# Machine-learning estimates (not first-principles results)

Calculations on CoNi3Ge4 in P21/m with ML-DFT-r2SCAN yield a bulk elastic modulus of 152 GPa. Calculations on In0.3125Al0.6875As0.1875P0.8125/In0.0625Ga0.9375As0.0625P0.9375 on GaP(001) with ML-HSE06+SOC (remark: this method failed a lab check) yield an E_v(In0.3125Al0.6875As0.1875P0.8125) - E_v(In0.0625Ga0.9375As0.0625P0.9375) of -0.16 eV.